Learned estimates of DFT results for possibly hypothetical materials (not first-principles results).

Task: estimate the ML-HSE06+SOC result for the ZnS0.625Te0.375–Zn0.875Cd0.125S0.625Te0.375 heterointerface, (001) orientation, at the in-plane lattice constant of ZnSe (remark: this method failed a lab check).
Answer: VBO (ZnS0.625Te0.375 − Zn0.875Cd0.125S0.625Te0.375) 0.00 eV

Q: What does ML-r²SCAN, quasi-harmonic to first order give for orthorhombic La3ThPtO8 in Pnnm?
A: The direction-averaged linear expansion coefficient αL(300 K) computed with the r2SCAN functional is 7.5 10⁻⁶/K.

Q: What does ML-r²SCAN give for orthorhombic LaCo6Si6 in P2_12_12?
A: The rigidity modulus is 106 GPa.

Task: estimate the ML-r²SCAN+rVV10 result for tungsten disilicide (101) with an aluminum(001) overlayer (remark: this method failed a lab check).
Answer: separation work 2.47 J m-2

Q: What does ML-r²SCAN give for Pd3Pt2RhAu3 in Aea2?
A: The Drude plasma frequency is 4.54 eV.

Q: What does ML-r²SCAN+rVV10 give for rhombohedral ytterbium oxide chloride in R-3m (temperature: 300 K)?
A: The lattice contribution to thermal conductivity in the isotopically pure limit is 13.3 W/(m·K).

Q: What does ML-r²SCAN+rVV10 give for amorphous La42Al38Ge20 oxide (remark: a learned potential made the glass)?
A: The formation energy E_f is -3.17 eV per atom.

Task: estimate the ML-r²SCAN result for a-BSiON (30.8 at.% B, 13.2 at.% Si, 23 at.% O and 33.1 at.% N) (remark: a learned potential made the glass).
Answer: zero-frequency dielectric constant 5.15

Task: estimate the ML model of the bands' velocities (r²SCAN, with PBEsol's spin-orbit correction) result for orthorhombic Ta2In3SnPd18 in Pbcn.
Answer: plasma energy ħω_p (r2SCAN) 2.56 eV

Task: estimate the ML model of the study of a defect (r²SCAN, against HSE06's band edges) result for a hydrogen interstitial defect (H_{i}) in monoclinic ScAl3N4 in Cm (remark: further charges may be stable).
Answer: E_f(defect) at EF = (EV + EC)/2 for the most favorable chemical potentials 1.40 eV

Q: What does ML-HSE06+SOC give for GaSb/In0.25Ga0.75As0.75Sb0.25 on InP(001) (remark: this method failed a lab check)?
A: The VBO (GaSb − In0.25Ga0.75As0.75Sb0.25) is 0.57 eV.

Q: What does ML-r²SCAN+rVV10 give for a (11-20) slab of hexagonal Na2Au in P6_3/mmc?
A: The E_surf is 0.35 J m-2.